Estimates from a network trained on simulations for possibly hypothetical materials

When Sr3LaSbTe3 [P4/mmm] is calculated with ML-r²SCAN+rVV10, the mh* is 0.40 m_e.
When KTeF5 [R-3c] is calculated with ML-DFT-r2SCAN, the mh* is 6.4 m_e.
We ran ML-r²SCAN with HSE06 band edges on a Pb substitutional on Bi in indium bismuth phosphide InBiP2 [R3m] (defect formation energy minimized over growth conditions) (remark: further charges may be stable) and found that its defect formation energy E^f for a mid-gap Fermi level is 0.21 eV.
We ran ML-r²SCAN+rVV10 with HSE06 band edges on R-3m CaGa2As2(10-14) with a P63/m Si3N4(10-10) overlayer and found that its valence band offset of Si3N4 with respect to CaGa2As2 is -3.06 eV.
We ran ML-r²SCAN+rVV10 on Au(111) on HfSi(111) (FeB structure) (remark: this method failed a lab check) and found that its interfacial work of separation is 2.67 J m-2.
We ran ML-G0W0 with spin-orbit coupling on the gallium tantalum nitride GaTaN2 [R3m] and found that its predicted E_gap is 0.63 eV.
When the (110) face of strontium indium gallium sulfide Sr2InGaS5 [Imma] (from the bulk band edges) is calculated with ML-DFT-r2SCAN, the ionisation energy is 5.72 eV.
We ran ML-r²SCAN+rVV10 with HSE06 band edges on P-3m1 Tm2O2S(0001) with a R-3m KLaO2(0001) overlayer (remark: 4f levels left out) and found that its valence band offset of KLaO2 with respect to Tm2O2S is 3.19 eV.
We ran ML-DFT-r2SCAN on ZnHgInTe3 [P2221] (temperature: 300) and found that its mean κ_lat at room temperature with no phonon–isotope scattering (r2SCAN phonon BTE) is 0.74 W/mK.
We ran ML-r²SCAN+U on the tungsten manganese oxide WMnO4 [P2/c] and found that its ΔEf is -2.27 eV atom⁻¹.
We ran ML-DFT-r2SCAN on the niobium oxide Nb2O5 [Pba2] and found that its rigidity modulus is 55 GPa.
When Fr2TlSbBr6 [Fm-3m] is calculated with ML-r²SCAN+rVV10, the electron effective mass is 0.267 m_e.